Ca1 Rh6 V1 in P4/mmm by ML-DFT-r2SCAN → single-crystal elastic constant C12 137 GPa
Ge1 Pt1 Sc2 in Amm2 by ML-DFT-r2SCAN → single-crystal elastic constant C12 102 GPa
La8 S1 Sn5 in I-4 by ML-DFT-r2SCAN → single-crystal elastic constant C12 28 GPa
BaYGe6 in P4/mmm by ML-DFT-r2SCAN → single-crystal elastic constant C12 43 GPa
Ba8 F48 Mn1 Sr8 V7 in C2/m by ML-r2SCAN+U+rVV10 → single-crystal elastic constant C12 47 GPa
La4 O12 Th3 in P-1 by ML-DFT-r2SCAN → single-crystal elastic constant C12 107 GPa
Mn3Co2RhAs3 in Amm2 by ML-DFT-r2SCAN → single-crystal elastic constant C12 89 GPa
Nb3 Pt1 S8 Te2 in Fmmm by ML-r2SCAN+rVV10 → single-crystal elastic constant C12 17 GPa